Estimated by a model fitted to DFT

{"compound": "lanthanum oxychloride (001) (matlockite type)–ruthenium (0001) interface", "method": "ML-predicted r2SCAN+rVV10", "remark": "this method failed a lab check: a work of adhesion's change between two substrates", "W_sep [J/m2]": 0.9}
{"compound": "P63/mmc Hf2S(0001) on P63mc BeO(10-10)", "method": "ML-predicted r2SCAN+rVV10", "remark": "this method failed a lab check: work of separation", "W_sep [J/m2]": 1.4}
{"compound": "Bi(0001) on Ta2O5(110) (B-type pentoxide structure)", "method": "ML-predicted r2SCAN+rVV10", "remark": "this method failed a lab check: a work of adhesion's change between two substrates", "W_sep [J/m2]": 0.4}
{"compound": "molybdenum (110) on top of ditantalum nitride (0001)", "method": "ML-predicted r2SCAN+rVV10", "W_sep [J/m2]": 6.2}
{"compound": "P63/mmc Nb2AlC(0001) on P-4m2 Ga2AsP(100) [zincblende (110)]", "method": "ML-predicted r2SCAN+rVV10", "remark": "this method failed a lab check: work of separation", "W_sep [J/m2]": 3.2}
{"compound": "dimolybdenum nitride (001) (anti-anatase type)–scandium (0001) interface", "method": "ML-predicted r2SCAN+rVV10", "remark": "this method has passed no lab check, and failed one on pairs that react", "W_sep [J/m2]": 3.8}
{"compound": "Mo2GaC (0001) on top of V2GaC (0001)", "method": "ML-predicted r2SCAN+rVV10", "W_sep [J/m2]": 6.5}
{"compound": "Fm-3m TbTe(100) on Fd-3m Si(100)", "method": "ML-predicted r2SCAN+rVV10", "remark": "this method failed a lab check: work of separation", "W_sep [J/m2]": 1.3}
{"compound": "P4/nmm CuMnAs(001) on Fm-3m Cs2PbCl6(100)", "method": "ML-predicted r2SCAN+rVV10", "remark": "this method failed a lab check: work of separation", "W_sep [J/m2]": 0.4}
{"compound": "indium arsenide (110) on top of magnesium hydride (110)", "method": "ML-predicted r2SCAN+rVV10", "W_sep [J/m2]": 0.4}
{"compound": "scandium tantalate (010) on top of beryllium silicon nitride (010)", "method": "ML-predicted r2SCAN+rVV10", "W_sep [J/m2]": 2.6}
{"compound": "B13C2 (01-15) on top of lanthanum oxychloride (001)", "method": "ML-predicted r2SCAN+rVV10", "remark": "this method failed a lab check: work of separation", "W_sep [J/m2]": 0.6}
{"compound": "Ta4N5 (100) on top of trinickel silicide (100)", "method": "ML-predicted r2SCAN+rVV10", "W_sep [J/m2]": 3.4}
{"compound": "Ti(0001) on W2C(101) (ζ-Fe2N structure)", "method": "ML-predicted r2SCAN+rVV10", "remark": "this method has passed no lab check, and failed one on pairs that react", "W_sep [J/m2]": 5.4}
{"compound": "TaNi3 (010) on top of silver (110)", "method": "ML-predicted r2SCAN+rVV10", "W_sep [J/m2]": 3.2}
{"compound": "B-terminated scandium diboride (0001) (aluminium diboride type)–Pt3Sn (111) interface", "method": "ML-predicted r2SCAN+rVV10", "remark": "this method has passed no lab check, and failed one on pairs that react", "W_sep [J/m2]": 3.7}